Machine-learning estimates, not calculations

{"compound": "Pm-3m HoHg(111) on Fd-3m LuIr2(111)", "method": "ML-r2SCAN+rVV10", "interface separation energy [J/m^2]": 4.13}
{"compound": "monoclinic Ga2O3(100)/cubic BeTe(110) interface", "method": "ML-r2SCAN+rVV10", "interface separation energy [J/m^2]": 0.29}
{"compound": "cubic ThO2(111)/trigonal MgO2H2(0001) interface", "method": "ML-r2SCAN+rVV10", "interface separation energy [J/m^2]": 0.58}
{"compound": "tetragonal Mn3Ga(001)/cubic LiGa(111) interface", "method": "ML-r2SCAN+rVV10", "interface separation energy [J/m^2]": 1.94}
{"compound": "hexagonal Co(10-10)/hexagonal TaS2(0001) interface", "method": "ML-r2SCAN+rVV10", "interface separation energy [J/m^2]": 1.69}
{"compound": "orthorhombic VB(010)/cubic OsSi(100) interface", "method": "ML-r2SCAN+rVV10", "remark": "this method failed a lab check: work of separation", "interface separation energy [J/m^2]": 5.25}
{"compound": "rhombohedral CuGaO2(01-12)/cubic CaS(100) interface", "method": "ML-r2SCAN+rVV10", "interface separation energy [J/m^2]": 0.68}
{"compound": "cubic ScNi2(111)/rhombohedral Ca2PI(0001) interface", "method": "ML-r2SCAN+rVV10", "remark": "this method failed a lab check: work of separation", "interface separation energy [J/m^2]": 0.62}
{"compound": "hexagonal ScAl3C3(0001)/hexagonal BN(0001) interface", "method": "ML-r2SCAN+rVV10", "interface separation energy [J/m^2]": 0.63}
{"compound": "tetragonal Sn(100)/orthorhombic InVO4(011) interface", "method": "ML-r2SCAN+rVV10", "remark": "this method failed a lab check: work of separation", "interface separation energy [J/m^2]": 0.77}
{"compound": "cubic TmAu(100)/monoclinic LaVO4(001) interface", "method": "ML-r2SCAN+rVV10", "remark": "this method failed a lab check: work of separation", "interface separation energy [J/m^2]": 2.14}
{"compound": "tetragonal Ba4As2O(001)/orthorhombic GeAsSe(001) interface", "method": "ML-r2SCAN+rVV10", "interface separation energy [J/m^2]": 0.56}
{"compound": "cubic Co2MnGa(110)/cubic MgAu(110) interface", "method": "ML-r2SCAN+rVV10", "interface separation energy [J/m^2]": 2.62}
{"compound": "cubic Al(111)/rhombohedral KNdS2(10-14) interface", "method": "ML-r2SCAN+rVV10", "remark": "this method failed a lab check: work of separation", "interface separation energy [J/m^2]": 0.62}
{"compound": "orthorhombic AuSn4(010)/cubic BAs(100) interface", "method": "ML-r2SCAN+rVV10", "remark": "this method failed a lab check: work of separation", "interface separation energy [J/m^2]": 1.67}
{"compound": "tetragonal In(101)/tetragonal NbRu(101) interface", "method": "ML-r2SCAN+rVV10", "interface separation energy [J/m^2]": 2.82}
{"compound": "hexagonal Ta4AlC3(0001)/monoclinic Co2Al9(101) interface", "method": "ML-r2SCAN+rVV10", "interface separation energy [J/m^2]": 4.29}
{"compound": "cubic VRh3(111)/cubic Si(110) interface", "method": "ML-r2SCAN+rVV10", "remark": "this method failed a lab check: work of separation", "interface separation energy [J/m^2]": 4.15}
{"compound": "tetragonal MoO2(100)/orthorhombic Ir2Si(001) interface", "method": "ML-r2SCAN+rVV10", "interface separation energy [J/m^2]": 1.6}
{"compound": "Immm Na2PtO2(011) on I4/mmm Pr2O2Te(101)", "method": "ML-r2SCAN+rVV10", "interface separation energy [J/m^2]": 1.04}
{"compound": "tetragonal Mo2N(001)/tetragonal MgSiAs2(001) interface", "method": "ML-r2SCAN+rVV10", "remark": "this method failed a lab check: work of separation", "interface separation energy [J/m^2]": 2.35}
{"compound": "AgMg(110) on orthorhombic perovskite-type NaTaO3(120)", "method": "ML-r2SCAN+rVV10", "remark": "this method failed a lab check: a work of adhesion's change between two substrates", "work of interfacial separation per unit area [J/m^2]": 0.73}
{"compound": "orthorhombic ScAlN2(100) [wurtzite (11-20)]/hexagonal K3As(0001) interface", "method": "ML-r2SCAN+rVV10", "interface separation energy [J/m^2]": 0.9}
{"compound": "tetragonal CuInS2(110)/tetragonal CuGaSe2(110) interface", "method": "ML-r2SCAN+rVV10", "interface separation energy [J/m^2]": 1.24}